Machine-learning estimates, not calculations

* cubic AuZn(100) on tetragonal CoSn2(110): surrogate r2SCAN+rVV10 interface separation energy 2.2 J m-2